Estimated by a model fitted to DFT

With ML-HSE06, we obtain for Ti substituting for Cu adjacent to one Cr atom in an interstitial position in cuprite Cu2O (remark: shallow levels aren't counted) a location of ε(+2/+1) above the valence band edge of 0.75 eV.
With estimated HSE06, we obtain for the nearest-neighbour configuration of Mg on the B sublattice and substitutional C on the N site in h-BN (remark: shallow levels aren't counted) a ε(+2/+1) referenced to the valence band edge of 0.45 eV.
Calculations on the H_i-K_i pair in β-Si3N4 with ML-HSE06 yield an equilibrium binding energy at the conduction band's bottom of 0.02 eV.
Calculations on one Be atom in place of a host In atom with an interstitial K atom as its nearest neighbour in bixbyite In2O3 [Ia-3] with ML-predicted HSE06 yield a binding energy (positive if they attract) (Be_In(0) + K_i(+1) → Be_In–K_i(+1)) of 0.64 eV.
Calculations on the C_O-Cu_Al pair in α-Al2O3 with estimated HSE06 (remark: shallow levels aren't counted) yield a -3/-4 ionization level above the VBM of 5.64 eV.
With estimated HSE06, we obtain for the Cd_Hf-La_Zr complex in HfZrO4 [Pc] (an ordered alloy) (remark: shallow levels aren't counted) a ε(0/-1) − E_V of 0.9 eV.
With surrogate HSE06, we obtain for the first-neighbour pair formed by Ta substituting for Sn and the Mn_Sn substitutional defect in rutile SnO2 a binding energy associated with Mn_Sn(+1) + Ta_Sn(+1) → Mn_Sn–Ta_Sn(+2) of -0.13 eV.
With ML-predicted r2SCAN, we obtain for Ca migration by the interstitial mechanism in ZrO2 [P42/nmc] (tetragonal, charge +2) a rate-limiting migration barrier of 2.05 eV.